Re(0001)/Si2N2O(110) (sinoite structure) interface by ML-r2SCAN+rVV10 (remark: this method failed a lab check) -> work of separation 2.16 J/m2